Surrogate-model predictions

formula & method & remark & work of separation [J/m²] \\
\hline
rhombohedral MgB$_{9}$N (0001)/cubic Li$_{3}$Sb (111) interface & ML-estimated r²SCAN+rVV10 & - & 0.84 \\
orthorhombic YGe$_{3}$ (001)/cubic Li$_{2}$Te (111) interface & ML-estimated r²SCAN+rVV10 & this method failed a lab check: work of separation & 0.6 \\
hexagonal Nb$_{3}$Se$_{4}$ (10$\bar{1}$0)/tetragonal MnIr (110) interface & ML-estimated r²SCAN+rVV10 & - & 2.1 \\
cubic NiSi$_{2}$ (110)/hexagonal Ta$_{3}$AlC$_{2}$ (0001) interface & ML-estimated r²SCAN+rVV10 & - & 4.15 \\
P-3m1 Sm2O2S(0001) on R-3m KPrTe2(10-14) & ML-estimated r²SCAN+rVV10 & - & 0.6 \\
F-43m CuBr(110) on Fm-3m Li3Sb(110) & ML-estimated r²SCAN+rVV10 & - & 0.76 \\
Zn (0001)/rock salt-structured ZrC (110) & ML-estimated r²SCAN+rVV10 & this method has passed no lab check, and failed one on pairs that react & 2.94 \\
orthorhombic In$_{4}$Se$_{3}$ (010)/orthorhombic LaYO$_{3}$ (001) interface & ML-estimated r²SCAN+rVV10 & - & 0.59 \\
tetragonal Ta$_{3}$B$_{2}$ (100)/tetragonal Zr$_{5}$Te$_{4}$ (110) interface & ML-estimated r²SCAN+rVV10 & - & 2.05 \\
tetragonal Zr$_{2}$Si (101)/cubic Ni$_{3}$Si (111) interface & ML-estimated r²SCAN+rVV10 & - & 3.7 \\
TaN (11$\bar{2}$0) (P$\bar{6}$2m)/hexagonal AuSn (10$\bar{1}$0) interface & ML-estimated r²SCAN+rVV10 & - & 1.15 \\
tetragonal VNi$_{3}$ (101)/orthorhombic LaScO$_{3}$ (111) interface & ML-estimated r²SCAN+rVV10 & this method failed a lab check: work of separation & 2.39 \\
cubic Pd (110)/tetragonal ZnGeP$_{2}$ (101) interface & ML-estimated r²SCAN+rVV10 & this method failed a lab check: work of separation & 3.18 \\
cubic AgI (110)/tetragonal CuGaSe$_{2}$ (110) interface & ML-estimated r²SCAN+rVV10 & - & 0.3 \\
I4/m Nb21S8(100) on P63/mcm Y5Ge3(10-10) & ML-estimated r²SCAN+rVV10 & - & 2.63 \\
orthorhombic Y$_{4}$C$_{5}$ (110)/tetragonal RuO$_{2}$ (110) interface & ML-estimated r²SCAN+rVV10 & - & 2.97 \\